melt-quenched amorphous Al30.6Sr5.6Ta3.6O60.3 by ML-r2SCAN with HSE06's shift (remark: a learned potential made the glass; this method failed a lab check) => estimated Tauc gap 5.44 eV
amorphous Ge33Sb16Te51 by ML-r2SCAN with HSE06's shift (remark: a learned potential made the glass; this method failed a lab check) => estimated Tauc gap 0.44 eV